At the ML-DFT-PBEsol level, Ni$_3$Ti$_4$W (111) (Cmcm, orthorhombic) shows an E$_{surf}$ of 2.3 J/m^2.